Surrogate-model predictions

Formula	Case	Theory	Binding energy (positive if they attract) (Sn_Hf(0) + Mn_i(+4) → Sn_Hf–Mn_i(+4)) [eV]
m-HfO2	tin substituting for hafnium adjacent to interstitial manganese	ML-predicted HSE06	0.24